All results below come from a machine-learned surrogate that estimates what the named method would give; none is a calculation or measurement. Some random noise has been added.

When Ba on Ge's site next to interstitial F in diamond-cubic Ge (Fd-3m) is treated with ML-estimated HSE06, the association energy (neutral pair from neutral constituents, energy released on pairing) is 1.65 eV.
For the binding energy Eb (neutral defects, positive = bound) for the Pt-Bi pair (Ptᵢ–Bi_Zr) in zircon (ZrSiO₄), the ML-estimated HSE06 value is 2.24 eV.
Turning to In(101) bonded to HfN(001) (rock salt structure) with F impurities at 1.1e15 cm⁻² in between (remark: not checked against measurements), the ML-estimated r²SCAN relaxed work of separation amounts to 0.49 J m⁻².
For reference, the ML-estimated HSE06 binding energy (neutral defects, positive if bound) for a nitrogen–tantalum defect pair (N_Ge–Ta_Ge) in Ge is 2.70 eV.
Our ML-estimated HSE06 estimate of the stepwise interstitial binding energy for the complex formed when one vanadium atom in an interstitial position joins a complex of one vacancy and two Ge on adjoining lattice sites in diamond cubic Si (remark: all defects neutral) is 3.1 eV.
In the ML-estimated HSE06 description of the Re(W)-Pd(W) associate in 2H-WS2, the pair binding energy for neutral pair from neutral constituents (positive if bound) is about 0.8 eV.
For an interstitial Au atom complexed with an interstitial vanadium atom in zinc-blende SiGe (F4̄3m, an ordered alloy), ML-estimated HSE06 gives the binding energy (positive if they attract) (between neutral defects) as about 1.1 eV.
The ML-estimated r²SCAN+rVV10 relaxed work of separation (impurity left on the energetically preferred surface) for CoAl(110) bonded to WSi-terminated W5Si3(110) (W5Si3 structure) with 9.0 atoms/nm² of B in between (remark: this method has passed no lab check, and failed one on pairs that react) is 4.05 J m⁻².
In this work, the Eb (neutral pair from neutral constituents, positive means attraction) for the (P_O–Ta_i) defect complex in bixbyite diindium trioxide (Ia-3) at the ML-estimated HSE06 level is about 2.1 eV.
For the segregation energy (energy change on moving the dopant from inside the semiconductor to its most stable interface site) of one Li atom in an interstitial position sitting between the Os film and the Ge(110) surface (remark: an idealized interface), ML-estimated r²SCAN yields -0.8 eV.
